ML estimates for known or invented materials (not simulated directly).

We ran ML-r²SCAN on a neutral missing ruthenium atom in ruthenium monosilicide (RuSi) [No. 187] (Ru-rich) and found that its change of net moment is -0.01 μB.

We ran ML-r²SCAN on a neutral Na vacancy in Na2CdSiS4 [Pmmn] (Na-rich) and found that its change of net moment is 0.80 μB.